{"compound": "AgCd2InS4", "space_group": "I-42m", "system": "nitrogen incorporated on the sulfur sublattice (NS)", "method": "ML-HSE06", "remark": "further charges may be stable", "trap level E_t − E_v (0/-1) [eV]": 0.62}
{"compound": "Zn2SnSe4", "space_group": "I-4", "system": "magnesium incorporated on the tin sublattice (MgSn)", "method": "ML-r2SCAN+rVV10 with HSE06 band edges", "remark": "further charges may be stable", "trap level E_t − E_v (0/-1) [eV]": 0.31}
{"compound": "chalcopyrite BeGeP2", "system": "cobalt incorporated on the germanium sublattice (CoGe)", "method": "ML-HSE06", "remark": "further charges may be stable", "trap level E_t − E_v (0/-1) [eV]": 0.40}
{"compound": "Bi2Zr3O9", "space_group": "P31c", "system": "oxygen vacancy (VO)", "method": "ML-r2SCAN with HSE06 band edges", "remark": "further charges may be stable", "trap level E_t − E_v (0/-1) [eV]": 3.67}
{"compound": "CaTe", "space_group": "Pnma", "system": "Ca on Te's site", "method": "ML-HSE06", "remark": "further charges may be stable", "trap level E_t − E_v (0/-1) [eV]": 2.07}
{"compound": "MgCd2ZnSe4", "space_group": "I-4", "system": "chromium incorporated on the magnesium sublattice (CrMg)", "method": "ML-r2SCAN+rVV10 with HSE06 band edges", "remark": "further charges may be stable", "trap level E_t − E_v (0/-1) [eV]": 2.21}
{"compound": "Bi2Te2Se", "space_group": "R-3m", "system": "germanium incorporated on the tellurium sublattice (GeTe)", "method": "ML-r2SCAN+rVV10 with HSE06 band edges", "remark": "further charges may be stable", "trap level E_t − E_v (0/-1) [eV]": 0.21}
{"compound": "ZnGa2TiO6", "space_group": "I212121", "system": "Li on Zn's site", "method": "ML-r2SCAN with HSE06 band edges", "remark": "further charges may be stable", "trap level E_t − E_v (0/-1) [eV]": 0.88}
{"compound": "ordered MoSe1.5S0.5", "space_group": "P3m1", "system": "nitrogen incorporated on the sulfur sublattice (NS)", "method": "ML-r2SCAN+rVV10 with HSE06 band edges", "remark": "further charges may be stable", "trap level E_t − E_v (0/-1) [eV]": 0.30}
{"compound": "Cs2K4Sc3Al3V4O22", "space_group": "P-3m1", "system": "cesium vacancy (Vac_Cs)", "method": "ML-DD-RSH-CAM", "remark": "further charges may be stable", "trap level E_t − E_v (0/-1) [eV]": 2.06}
{"compound": "ordered Si0.5Sn0.5O2", "space_group": "I4_1md", "system": "chromium incorporated on the silicon sublattice (CrSi)", "method": "ML-DD-RSH-CAM", "remark": "further charges may be stable", "trap level E_t − E_v (0/-1) [eV]": 2.39}
{"compound": "ErBiGeO5", "space_group": "Pbca", "system": "silicon incorporated on the germanium sublattice (SiGe)", "method": "ML-HSE06", "remark": "further charges may be stable; 4f levels left out", "trap level E_t − E_v (0/-1) [eV]": 4.19}
{"compound": "Ba2In5P5", "space_group": "Pnma", "system": "tin incorporated on the phosphorus sublattice (SnP)", "method": "ML-r2SCAN+rVV10 with HSE06 band edges", "remark": "further charges may be stable", "trap level E_t − E_v (0/-1) [eV]": 0.03}
{"compound": "YAl7P8", "space_group": "Cm", "system": "P vacancy", "method": "ML-HSE06", "remark": "further charges may be stable", "trap level E_t − E_v (0/-1) [eV]": 1.87}
{"compound": "BaMoO4", "space_group": "I41/a", "system": "interstitial O", "method": "ML-r2SCAN with HSE06 band edges", "remark": "further charges may be stable", "trap level E_t − E_v (0/-1) [eV]": 3.23}
{"compound": "ordered Ba0.2Sr0.8S", "space_group": "Immm", "system": "sulfur vacancy (VS)", "method": "ML-DD-RSH-CAM", "remark": "further charges may be stable", "trap level E_t − E_v (0/-1) [eV]": 4.19}